Machine-learning estimates, not calculations

Task: estimate the estimated r2SCAN+rVV10 result for Cmcm ScSi(010) on Ibam Ti6Ge5(011).
Answer: work of separation 2.18 J/m2

Task: estimate the estimated r2SCAN+rVV10 result for R-3m RbHoO2(0001) on Pn-3m Cu2O(111).
Answer: work of separation 0.56 J/m2

Task: estimate the estimated r2SCAN+rVV10 result for the Cr$_{5}$B$_{3}$(101) [I4/mcm]/ZrS(001) [P4/nmm] interface.
Answer: work of separation 2.26 J/m2

Task: estimate the estimated r2SCAN+rVV10 result for Pmmn Cu3Al(100) on P63/mcm Nb5N6(10-12).
Answer: work of separation 2.06 J/m2

Task: estimate the estimated r2SCAN+rVV10 result for the Zr$_{2}$Si(211) [I4/mcm]/Au(110) [Fm$\bar{3}$m] interface.
Answer: work of separation 3.33 J/m2

Task: estimate the estimated r2SCAN+rVV10 result for the Cd(0001)/RuO$_{2}$(110) (rutile type) interface (remark: this method has passed no lab check, and failed one on pairs that react).
Answer: work of separation 1.4 J/m2

Task: estimate the estimated r2SCAN+rVV10 result for the Ca(111)/Mo$_{2}$N(001) (anti-anatase type) interface (remark: this method has passed no lab check, and failed one on pairs that react).
Answer: work of separation 1.83 J/m2

Q: What does estimated r2SCAN+rVV10 give for P63/mmc Tb(10-11) on Pnma TiSi(001)?
A: The work of separation is 3.07 J/m2.